Estimates, from a fitted model

For each compound: ML-estimated average atomic volume [Å³]; ML-estimated rigidity modulus [GPa]; ML-estimated energy of formation [eV/atom]
Rb3Ti2Ag3F12: 16.33, 14.4, -2.79
InGd3O: 22.7, 46.1, -1.55
Pr3SiO6F: 14.08, 56, -3.75
C28H12F4Cs4O2S2: 13.60, 5.8, -0.30
P4/mbm Ir5FeBa2B2: 17.03, 58, -0.40
BaCdInO9P2: 13.39, 39.6, -2.55
SnKAsSe5: 29.1, 9.6, -0.51
C7H5I2O2Te: 15.69, 5.7, -0.10